Q: What does ML-r2SCAN meta-GGA give for Ti6RhGa2 (P-62m)?
A: The B/G ratio is 2.09.

Q: What does ML-r2SCAN meta-GGA give for LuV$_2$Sn$_4$ (#139)?
A: The B/G ratio is 1.69.

Task: estimate the ML-r2SCAN meta-GGA result for Ho$_2$Zn$_2$Sn (#65).
Answer: B/G ratio 1.75

Task: estimate the ML-r2SCAN+U result for In3Ni4Sb2WO16 (P-1).
Answer: B/G ratio 2.19